Surrogate-model predictions

surrogate HSE06 predicts that F on O's site next to Re on Hf's site in monoclinic HfO2 has a binding energy (positive if they attract) (F_O(+1) + Re_Hf(+2) → F_O–Re_Hf(+3)) of -0.53 eV.

ML-estimated HSE06 gives Fe on Ga's site next to interstitial K in hexagonal GaN a binding energy in the neutral charge state of 1.25 eV.

ML-predicted HSE06 predicts that beryllium on the hafnium site paired with the hafnium vacancy in HfZrO4 (space group Pc) (an ordered alloy) has a pair binding energy for a Fermi level at the host's own trapped hole's level of 1.23 eV.

ML-predicted HSE06 predicts that S on the C site paired with an Y_C substitution in 4H-SiC (space group P63mc) has a binding energy (positive if they attract) (S_C(+2) + Y_C(-1) → S_C–Y_C(+1)) of 1.03 eV.

estimated HSE06 gives Pd on Si's site next to Pd on Si's site in diamond cubic Si (space group Fd-3m) a binding energy when E_F lies at the valence band's top of 0.79 eV.